Estimated by a model fitted to DFT

| crystal | functional | remark | result |
|---|---|---|---|
| HoTl(111) (Pm-3m) grown on SrGeTeO6(0001) (P312) | ML-estimated r²SCAN+rVV10 | this method failed a lab check: work of separation | separation work 2.51 J/m2 |
| NdTe(100) (Fm-3m) grown on Cd(0001) (P6_3/mmc) | ML-estimated r²SCAN+rVV10 | - | separation work 0.88 J/m2 |
| Au(111) on top of C-terminated W2C(110) | ML-estimated r²SCAN+rVV10 | this method has passed no lab check, and failed one on pairs that react | ideal work of separation (W_sep) 2.29 J/m2 |
| Im-3m Mo(100) on Pna21 BiInO3(110) | ML-estimated r²SCAN+rVV10 | this method failed a lab check: work of separation | separation work 2.31 J/m2 |
| TaGe2(10-11) (P6_222) grown on Mo2GaC(0001) (P6_3/mmc) | ML-estimated r²SCAN+rVV10 | - | separation work 4.21 J/m2 |
| Pm-3m PrCd(110) on Pa-3 MgSe2(110) | ML-estimated r²SCAN+rVV10 | this method failed a lab check: work of separation | separation work 2.26 J/m2 |
| GdAlO3(001) (Pnma) grown on Bi4Ge3O12(110) (I-43d) | ML-estimated r²SCAN+rVV10 | - | separation work 1.9 J/m2 |
| MoP(10-10) (P-6m2) grown on NbRh3(100) (Pm-3m) | ML-estimated r²SCAN+rVV10 | - | separation work 4.36 J/m2 |